ML-r2SCAN gives Ga3Si on amorphous HfO2 (remark: a learned potential made the glass; this method failed a lab check) a Φ_m,eff of 3.85 eV.
ML-r2SCAN predicts that the (221) FeHf2Nb surface (space group P4/mmm) has a γ_surf of 2.15 J/m2.
ML-r2SCAN gives a dilute Mo solute in Sn (space group Fm-3m) a solution energy E_sol (elemental solute reference) of 2.34 eV.
ML-r2SCAN predicts that the (100) Bi7ILa7O32Pm surface (space group P1) (from the bulk band edges) (remark: 4f levels left out) has an IP of 5.39 eV.
ML-PBE0 predicts that a neutral oxygen vacancy defect (VO) in CaGeO5Si (space group C2/c) (O-rich conditions) has a defect formation energy of 4.91 eV.
ML-r2SCAN predicts that Re3Ir on amorphous HfO2 (remark: a learned potential made the glass) has an unrelaxed work of adhesion of 2.50 J/m2.
ML-r²SCAN and r²SCAN+rVV10 gives BaLi2Sn2Te4 (space group R-3m) a static relative permittivity of 48.9.
ML-r2SCAN gives NbZrGeOx glass (Nb:Zr:Ge = 43:34:23) (remark: a learned potential made the glass) a zero-frequency dielectric constant of 17.5.
ML-r2SCAN predicts that the (100) CaO6PdTe surface (space group Pnc2) has a γ_surf of 1.27 J/m2.
an ML model of a learned potential gives TiSrSiOx glass (Ti:Sr:Si = 50:43:7) a density of 4.22 g/cm³.
ML-r²SCAN+rVV10 predicts that silver aluminum selenide (101) covered by cubic zinc sulfide (110) (remark: this method failed a lab check) has a work of separation W_sep of 0.49 J/m2.
ML-r2SCAN gives CaMg6CdO8 (space group P4/mmm) an average electron effective mass of 0.36 m0.
ML-r²SCAN+rVV10 with HSE06 band edges predicts that a rubidium vacancy defect (VRb) in BiRb2S4Y (space group P2/m) (Δμ at the growth limit of lowest defect ΔH_f) (remark: further charges may be stable) has an E_form (E_F at midgap) of -0.12 eV.
ML-r2SCAN predicts that the (100) CdSn2Zr surface (space group Fm-3m) has a γ_surf of 0.55 J/m2.
ML-r²SCAN+rVV10 predicts that the (10-1) surface of YZnInTe3 (space group C2/c) (from the bulk band edges) has an IP of 4.52 eV.
an ML model of the study of adsorption in HSE06+D4 (starting from r²SCAN+D4's structures) predicts that the (010) CuSe2 surface (space group Pnnm) has a H adsorption energy (HSE06+D4) of 0.27 eV.
ML-r2SCAN gives amorphous Pb56Ge37Y7 oxide (remark: a learned potential made the glass) a zero-frequency dielectric constant of 16.4.
ML-r2SCAN gives O8Pb3Sr2 (space group C2/m) a hole mass of 4.3 m0.
ML-r2SCAN predicts that the (010) Co2Er6Ga surface (space group Immm) has a γ_surf of 1.19 J/m2.
ML-PBEsol gives CuGeHf (space group Pnma) an incompressibility of 156 GPa.
ML-r²SCAN+rVV10 with HSE06 band edges predicts that Sb vacancy in Sb4Se3S3 (space group Pmc21) (in the growth that favours it most) (remark: further charges may be stable) has an E_form (E_F at midgap) of 0.69 eV.
ML-r2SCAN predicts that a neutral oxygen vacancy defect (Va(O)) in GeOS4V3 (space group P2) (O-rich conditions) has a defect formation energy of 4.61 eV.
ML-r2SCAN gives MgRu4Ga12 (space group Amm2) an elastic shear modulus of 60 GPa.
ML-r²SCAN+rVV10 with HSE06 band edges predicts that niobium-tin(110) on a Si3Ge(112) [diamond structure (110)] substrate (remark: this method failed a lab check) has an n-type SBH of 0.39 eV.